ML-r2SCAN on a learned potential's paths predicts that vacancy-mediated Ge self-diffusion in GeMoN₂ (P6₃/mmc, no. 194) (ion charge: 2, path: the easiest) has a barrier height for migration of 1.01 eV.
ML-HSE06 on a learned potential's paths predicts that vacancy-mediated O self-diffusion in B₂O₂S (P2₁/c, no. 14) (ion charge: -2, path: the easiest) has a barrier height for migration of 1.11 eV.
ML-HSE06 on a learned potential's paths gives vacancy-mediated O self-diffusion in baria (BaO) (P4/nmm, no. 129) (ion charge: -2, path: the easiest) a barrier height for migration of 0.56 eV.
ML-r2SCAN on a learned potential's paths gives vacancy-mediated Zn self-diffusion in BeZn₃S₄ (I-42m, no. 121) (ion charge: 2, path: the easiest) a barrier height for migration of 1.11 eV.
ML-r2SCAN on a learned potential's paths gives Zn migration by the interstitial mechanism in Zn3MoP4 (Pmn21) (charge: 2, path: the easiest) a barrier height for migration of 0.41 eV.
ML-r2SCAN on a learned potential's paths gives vacancy-mediated Ag self-diffusion in silver(I) tellurite (Ag₂TeO₃) (P2₁/c, no. 14) (ion charge: 1, path: the easiest) a barrier height for migration of 0.18 eV.
ML-r2SCAN on a learned potential's paths predicts that diffusion of interstitial Cu in dicopper telluride (Cu₂Te) (Pn-3m, no. 224) (ion charge: 1, path: the easiest) has a barrier height for migration of 0.11 eV.
ML-r2SCAN on a learned potential's paths predicts that B migration by the vacancy mechanism in ZrBSi (Cm) (path: the easiest) has a barrier height for migration of 1.38 eV.